Surrogate-model predictions

Fm-3m ScSb(100) on Pnma CoB(110) | ML-estimated r²SCAN+rVV10 | work of separation per unit area 2.26 J/m^2
cubic HfN(100) with a trigonal Co$_2$AlSi$_2$(11$\bar{2}$0) overlayer | ML-estimated r²SCAN+rVV10 | work of separation per unit area 2.53 J/m^2